Surrogate-model predictions

[estimated r²SCAN+rVV10] P-4m2 AlGaAs2(100) [zincblende (110)] on Pnma PrScO3(001): W_sep = 1.87 J/m^2
[estimated r²SCAN+rVV10] Fm-3m AgCl(100) on Pnma LaInO3(100): W_sep = 0.85 J/m^2
[estimated r²SCAN+rVV10] P63/mmc Mg(10-10) on I-42d CaGeN2(110) (remark: this method failed a lab check: work of separation): W_sep = 1.33 J/m^2
[estimated r²SCAN+rVV10] ZrN(100)/MgB₂(10-10) stack: W_sep = 2.97 J/m^2
[estimated r²SCAN+rVV10] P-3m1 Ti2O(0001) on I-42d SiO2(100) (remark: this method failed a lab check: work of separation): W_sep = 3.47 J/m^2
[estimated r²SCAN+rVV10] Fd-3m ZrW2(110) on Pnma LaFeO3(100) (remark: this method failed a lab check: work of separation): W_sep = 3.04 J/m^2
[estimated r²SCAN+rVV10] LiZn(111)/TiRu(111) stack: W_sep = 3.65 J/m^2
[estimated r²SCAN+rVV10] Tm(0001)/Y₅Ge₃(10-10) stack: W_sep = 2.47 J/m^2
[estimated r²SCAN+rVV10] NbBO₄(110)/Bi₂TeO₆(110) stack: W_sep = 1.3 J/m^2
[estimated r²SCAN+rVV10] CoGe(001)/Ni₂B(211) stack: W_sep = 3.61 J/m^2
[estimated r²SCAN+rVV10] ZrMo₂(110)/Pt₂B(0001) stack: W_sep = 4.9 J/m^2
[estimated r²SCAN+rVV10] TiH₂(112)/Ag(100) stack: W_sep = 1.69 J/m^2
[estimated r²SCAN+rVV10] Ce(001) on ZrSi(111) (FeB structure) (remark: this method has passed no lab check, and failed one on pairs that react): W_sep = 2.66 J/m^2
[estimated r²SCAN+rVV10] Ti(10-10)/La₂Si₂O₇(001) stack (remark: this method failed a lab check: work of separation): W_sep = 1.76 J/m^2
[estimated r²SCAN+rVV10] CoSi₂(111)/Si(100) stack (remark: this method failed a lab check: work of separation): W_sep = 2.3 J/m^2
[estimated r²SCAN+rVV10] P42/nmc ZrO2(001) on P63/mmc Sc2O2S(0001): W_sep = 1.21 J/m^2